Estimates for ideal, clean interfaces

| Compound | Functional | Ideal work of separation [J/m2] |
|---|---|---|
| Al5C3N(0001)/TlInS2(0001) interface | estimated r2SCAN+rVV10 | 0.3 |
| InN(0001)B/cubic HfO2(111) interface | estimated r2SCAN+rVV10 | 2.5 |
| AgScSe2(0001)/PbTi3O7(001) interface | estimated r2SCAN+rVV10 | 0.9 |
| Rh(111)/fcc Co(110) interface | estimated r2SCAN+rVV10 | 4.3 |